Estimates, from a fitted model

# ML-estimated C_44 [GPa]; ML-estimated bulk modulus K [GPa]; ML-estimated formation enthalpy [eV/atom]; ML-estimated volume per atom [Å³]
Cr₃In intermetallic | 63 118 0.08 14.39
MgZn | 26 52 -0.12 17.87
magnesium silver cobalt fluoride (MgAg₃Co₂F₁₁) | 19 63 -2.1 13.04
Pt3Ga2 | 65 199 -0.59 14.94
Fe₀.₅₈Ni₀.₄₂ intermetallic | 100 149 -0.04 11.70
La2C2.8435N0.1815 | 36 89 -0.41 17.43
Pt₀.₉₉Au₀.₀₁ intermetallic | 80 288 0.03 15.11
Ti₀.₆₅V₀.₃₅ intermetallic (Im3̄m, cubic) | 35 113 0.00 16.30
terbium zirconium oxide (Tb₂Zr₂O₇) | 90 170 -3.8 13.25
Nd0.55Y0.45 | 19 36.2 -0.06 33.4
zinc germanide (Zn₂Ge) | 40 71 -0.04 17.98
molybdenum germanide (Mo₇Ge) | 110 256 -0.08 15.33
cesium silver copper fluoride (Cs₀.₈₅Ag₀.₁₅CuF₃) | 13 33.5 -2.3 16.78
Y2Se3 | 29 55 -2.1 27.8
Cd₂Sn intermetallic (Fm3̄m, cubic) | 16 45.6 -0.01 25.6
CsCl0.66Br0.34 | 8 17.5 -2.2 37.0
Fe₀.₃₅Ni₀.₆₅ intermetallic | 110 179 -0.08 11.32
manganese bismuth platinum sulfide (Mn₂Bi₆Pt₆S₂₃) | 26 48.2 -0.42 21.5
AlSn intermetallic | 24 56 0.01 24.4
B₂Mo₅Sn (I4/mcm, tetragonal) | 140 248 -0.27 13.44
cobalt cadmium oxide (Co₀.₈Cd₀.₂O) | 54 156 -1.3 10.47
DyBr₂.₈₅I₀.₁₅ | 7.5 18.6 -2.1 34.4
BrGe | 9 13.7 -0.46 29.3
InAsO₄ (indium arsenate) | 51 88 -1.7 12.81
cadmium silicide (Cd₂Si) | 33 63 0.02 21.9
Mg3Ga2Se3O12 | 40 71 -1.9 12.50
FeMoRh intermetallic | 120 245 -0.13 13.59
Ba₃BrFeSe₄ | 17 35.3 -1.8 30.7
SbH (antimony monohydride) | 9 14.5 0.17 19.95
Fe₀.₁Mn₀.₉ intermetallic | 120 114 -0.06 12.52
Mn₀.₄₇Sn₃.₅₃ intermetallic | 25 52 -0.06 25.1
tin arsenide (Sn₃As₄) | 35 48.1 -0.10 24.5